Estimates from a network trained on simulations:

- P-6m2 MoP(10-11) grown on Pm-3m LaPd3(100): ML-r²SCAN+rVV10 (remark: this method failed a lab check) ideal work of separation 3.56 J m⁻²